Surrogate-model predictions

Calculations on a nearest-neighbor pair of tantalum substituting for hafnium and germanium on the hafnium site in hafnon, HfSiO4 with ML-HSE06 (remark: shallow levels aren't counted) yield a thermodynamic +1/-1 level above the valence band of 4.47 eV.
Calculations on the first-neighbour pair formed by F substituting for O and Mg at a site normally held by Be in α-BeO with ML-HSE06 (remark: shallow levels aren't counted) yield a transition level for -1/-3 relative to the VBM of 8.84 eV.
Calculations on a gallium atom occupying a silicon site beside bromine replacing a silicon atom in 4H-SiC with ML-estimated HSE06 yield a binding energy with pair and constituents neutral of 2.67 eV.
With ML-predicted HSE06, we obtain for an extra Cl atom between lattice sites in the first coordination shell of C on the O sublattice in quartz-type GeO2 (remark: shallow levels aren't counted) a E(0/-1) − E_VBM of 4.21 eV.